{"compound": "Au4 Ga3 Pd16 Se8 Y9", "space_group": "No. 12", "method": "ML-r2SCAN meta-GGA", "remark": "without LO-TO splitting", "maximum zone-center phonon frequency (no LO-TO splitting) [cm⁻¹]": 257}
{"compound": "Br1 Cr1 Fe1 O4", "space_group": "No. 12", "method": "ML-r2SCAN meta-GGA", "remark": "without LO-TO splitting", "maximum zone-center phonon frequency (no LO-TO splitting) [cm⁻¹]": 957}
{"compound": "Cd2CuO3", "space_group": "Immm", "method": "ML-r2SCAN meta-GGA", "remark": "without LO-TO splitting", "maximum zone-center phonon frequency (no LO-TO splitting) [cm⁻¹]": 492}
{"compound": "Cr16CdFe3Cu4Se32", "space_group": "R3m", "method": "ML-r2SCAN meta-GGA", "remark": "without LO-TO splitting", "maximum zone-center phonon frequency (no LO-TO splitting) [cm⁻¹]": 291}
{"compound": "Na3Tm3Mg2Te8", "space_group": "Pbcn", "method": "ML-r2SCAN+rVV10", "remark": "without LO-TO splitting", "maximum zone-center phonon frequency (no LO-TO splitting) [cm⁻¹]": 252}
{"compound": "AgCuPtS2", "space_group": "P21/m", "method": "ML-r2SCAN+rVV10", "remark": "without LO-TO splitting", "maximum zone-center phonon frequency (no LO-TO splitting) [cm⁻¹]": 377}
{"compound": "HHoP4O12", "space_group": "P21", "method": "ML-r2SCAN meta-GGA", "remark": "without LO-TO splitting", "maximum zone-center phonon frequency (no LO-TO splitting) [cm⁻¹]": 2372}
{"compound": "NaSr2B5O10", "space_group": "P21/m", "method": "ML-r2SCAN meta-GGA", "remark": "without LO-TO splitting", "maximum zone-center phonon frequency (no LO-TO splitting) [cm⁻¹]": 1494}
{"compound": "Br3 Mg1 Rb1", "space_group": "No. 194", "method": "ML-r2SCAN+rVV10", "remark": "without LO-TO splitting", "maximum zone-center phonon frequency (no LO-TO splitting) [cm⁻¹]": 326}
{"compound": "KPb2I5", "space_group": "I4/mcm", "method": "ML-r2SCAN+rVV10", "remark": "without LO-TO splitting", "maximum zone-center phonon frequency (no LO-TO splitting) [cm⁻¹]": 126}
{"compound": "Ge1 O2 Zr2", "space_group": "No. 51", "method": "ML-r2SCAN meta-GGA", "remark": "without LO-TO splitting", "maximum zone-center phonon frequency (no LO-TO splitting) [cm⁻¹]": 538}
{"compound": "CePd2O6", "space_group": "C2/c", "method": "ML-HSE06 hybrid DFT", "remark": "without LO-TO splitting", "maximum zone-center phonon frequency (no LO-TO splitting) [cm⁻¹]": 688}
{"compound": "Ag1 Br4 Hg1", "space_group": "No. 14", "method": "ML-r2SCAN+rVV10", "remark": "without LO-TO splitting", "maximum zone-center phonon frequency (no LO-TO splitting) [cm⁻¹]": 224}
{"compound": "Sn4SeO3", "space_group": "Pm", "method": "ML-r2SCAN+rVV10", "remark": "without LO-TO splitting", "maximum zone-center phonon frequency (no LO-TO splitting) [cm⁻¹]": 522}
{"compound": "Ge2SnSb2", "space_group": "Cmc21", "method": "ML-r2SCAN+rVV10", "remark": "without LO-TO splitting", "maximum zone-center phonon frequency (no LO-TO splitting) [cm⁻¹]": 226}
{"compound": "Ac4 As1 S3", "space_group": "No. 12", "method": "ML-r2SCAN meta-GGA", "remark": "without LO-TO splitting", "maximum zone-center phonon frequency (no LO-TO splitting) [cm⁻¹]": 228}